ML-DFT (r2SCAN) predicts that Mg2Ba2As3 (Amm2, orthorhombic) (at T = 300 K) has a frequency below which heat is carried (50%) of 40.7 cm-1.
ML-DFT (r2SCAN) predicts that Sc2Pt9Al (P4/mmm) has a daylight through a 10 nm film of 11.8 %.
ML-r2SCAN + SOC gives ScGaF6 (Fm-3m) a conduction spin splitting of 0.0 meV.
ML-DFT (r2SCAN) gives Zn2Au2MgY (P-3m1, trigonal) a longitudinal sound speed of 3.80 km/s.
ML-DFT (r2SCAN) predicts that ordered Mg0.5Zn0.5Se (P-4m2, tetragonal) has a largest longitudinal g of 38 mV m/N.
ML-DFT (r2SCAN) gives Al4Pt2Sn (I4/mmm, tetragonal) a states at Fermi level of 0.293 per eV per atom.
ML-DFT (r2SCAN) predicts that Be15Ga6AgTe24Pd3 (Cmm2, orthorhombic) has a reflectance (550 nm) of 28.6 %.
ML-r2SCAN+U predicts that Mo3P2C4O21 (Pm, monoclinic) (at T = 300 K) has a four phonon percent of heat carrying phonons scattering of 39.4.
ML-DFT (r2SCAN) gives MgZn2Se2 (R-3m, rhombohedral) a zero point energy of 26.5 meV/atom.
ML-r2SCAN+rVV10 gives RbCaSI (R-3m, rhombohedral) a formation energy with spin-orbit coupling of -1.93 eV/atom.
ML-HSE06 + SOC gives the interface of GaAs with InxGa1−xAs (x = 0.75) (substrate: GaAs(001)) a predicted first layer's gap of 1.29 eV.
ML-r2SCAN+rVV10 with HSE06 band edges predicts that Ta replacing W in WSe2 (P6_3/mmc, hexagonal) (under the most favorable growth conditions for the defect) (remark: further charges may be stable) has a formation energy with Fermi level at valence band top (charge 0) of 0.17 eV.
ML-r2SCAN+rVV10 gives amorphous Si75Mo25 oxynitride with 31% N (remark: a learned potential made the glass) a mean bond length of 1.800 Å.
ML-DFT (r2SCAN) predicts that Rh2CoSn (I4/mmm) has a resistivity times mean free path of 14.7 ×10⁻¹⁶ Ω m².
ML-r2SCAN+rVV10 gives a SrCl2(111)/ZrTe2(0001) stack a shortest distance across of 3.57 Å.
ML-DFT (r2SCAN) gives Y7Li8Ge10 (Cmmm, orthorhombic) a reflectance (550 nm) of 45.1 %.